Surrogate-model predictions

Crystal & Symmetry & Case & Theory & Remark & Ε(+3/+2) − E_V [eV] \\
\hline
monoclinic HfO2 & P21/c & first-neighbour pair formed by Mn at a site normally held by Hf and the Si_O substitutional defect & surrogate HSE06 & shallow levels aren't counted & 2.23 \\